* V2OF2 (10-13) (space group P-3m1, trigonal), from the bulk band edges: ML-DFT-HSE06 ionization potential (IP) 3.94 eV
* lanthanum orthoarsenate (space group P2_1/c, monoclinic): ML-DFT-r2SCAN direction-averaged phonon thermal conductivity of the isotopically pure crystal at room temperature from the Boltzmann transport equation with r2SCAN 2.76 W/(m K)
* Mn11Pd21 (space group P4/mmm): ML-DFT-r2SCAN predicted bandgap 0.00 eV
* Cmcm ZrSi(010) on an Amm2 BaTiO3(010) substrate: ML-r2SCAN+rVV10 (remark: this method failed a lab check) work of separation W_sep 1.40 J/m^2
* amorphous Y2O3–SiO2–Li2O (35.4 mol% Y2O3, 61.1 mol% SiO2, 3.5 mol% Li2O): ML-r2SCAN+rVV10 (remark: a learned potential made the glass) Young's modulus (Y) 95 GPa
* Tl2GeBr4 (space group C2/m, monoclinic): ML-r2SCAN+rVV10 electron effective mass m* 0.36 m₀
* interface between Pd(111) and rutile-structured GeO2(100): ML-r2SCAN+rVV10 with HSE06 band edges electron Schottky barrier 0.00 eV
* La5Pt2Si3 (space group P21/m): ML-DFT-r2SCAN predicted bandgap 0.00 eV
* BaCuAl2 (space group R-3m), (0001) surface: ML-DFT-r2SCAN γ_surf 0.70 J/m^2
* KCu4(PO4)3 (space group P-1, triclinic): ML-r2SCAN+U hole eff. mass 11.3 m₀
* CrWO6 (space group Cc): ML-r2SCAN+U modulus of rigidity 27.4 GPa
* intermetallic Zr3Ti6Ir4W (space group R3m, rhombohedral): ML-DFT-r2SCAN Drude plasma energy ħΩ_p 2.68 eV
* Sr4Ca4U2Si4C3 (space group P4/mmm, tetragonal): ML-DFT-r2SCAN E_form -0.35 eV atom⁻¹
* amorphous Ga39Ge15Te46: ML-r2SCAN+rVV10 (remark: a learned potential made the glass) formation energy -0.19 eV atom⁻¹
* amorphous SiO2–ZrO2–Al2O3 (63.4 mol% SiO2, 29 mol% ZrO2, 7.5 mol% Al2O3): ML-r2SCAN+rVV10 (remark: a learned potential made the glass) formation energy -3.15 eV atom⁻¹
* amorphous SiO2/HfO2 with a mixed-oxide dipole layer (75% V, 25% Gd): ML-DFT-r2SCAN (remark: a learned potential made the glass; this method failed a lab check; the HfO2 is largely crystalline) Vth shift -0.240 V
* ordered Hf0.625Ti0.375N (space group Pmma, orthorhombic): ML-DFT-r2SCAN mean linear CTE at room temperature 7.0 ppm/°C
* interface between V(110) and TaSi2(0001): ML-r2SCAN+rVV10 (remark: this method failed a lab check) work of separation W_sep 5.22 J/m^2
* ZrPd6Al (space group P4/mmm): ML-DFT-r2SCAN bulk modulus B0 182 GPa
* Ti14Sn2O3 (titanium tin oxide) (space group P-62m, hexagonal): ML-DFT-HSE06 predicted bandgap 0.00 eV
* CuRuO3 (space group R3c), neutral O vacancy, O-rich: ML-DFT-r2SCAN energy of formation 3.18 eV
* amorphous Lu2O3–Al2O3–HfO2 (40.9 mol% Lu2O3, 33 mol% Al2O3, 26.1 mol% HfO2): ML-r2SCAN+rVV10 (remark: a learned potential made the glass) formation energy -3.57 eV atom⁻¹
* Lu4Zn2P2Pb2O15 (space group P42_12, tetragonal), sodium atom occupying a lead lattice site, growth conditions most conducive to defect formation: ML-r2SCAN with HSE06 band edges (remark: further charges may be stable) ΔHf (EF = E_VBM + Eg/2) -0.17 eV
* CdBeTe2 (cadmium beryllium telluride) (space group Pmc2_1, orthorhombic), beryllium vacancy migration, ion charge: 2, path: the easiest: ML-HSE06 on a learned potential's paths migration barrier 1.29 eV
* Sr23PdSn4O32 (strontium palladium tin oxide) (space group Cmmm, orthorhombic): ML-DFT-r2SCAN static k value 14.4
* MnGe4Te5 (space group Immm, orthorhombic): ML-DFT-HSE06 predicted bandgap 0.47 eV
* GdIn3O6 (gadolinium indium oxide) (space group R3, rhombohedral): ML-DFT-r2SCAN predicted bandgap 2.37 eV
* Y6IrTe5 (yttrium iridium telluride) (space group C2/m, monoclinic), neutral iridium vacancy defect, Ir-rich: ML-r2SCAN+rVV10 energy of formation 2.64 eV
* In0.125Al0.8125Ga0.0625N/InxAl1−xN (x = 0.1875) heterostructure, coherently strained to (0001)-oriented GaN: ML-HSE06 + spin-orbit coupling (remark: this method failed a lab check) conduction band step from In0.125Al0.8125Ga0.0625N to In0.1875Al0.8125N -0.26 eV
* La4SnSe3 (lanthanum tin selenide) (space group I4/mmm, tetragonal), (100) facet: ML-DFT-r2SCAN γ_surf 0.57 J/m^2
* Hf15SiO32 (space group Im-3m, cubic): ML-DFT-r2SCAN hole eff. mass 2.11 m₀
* monolayer Bi2Se3/Ir(100) interface: ML-r2SCAN+rVV10 Wad (unrelaxed) 3.34 J/m^2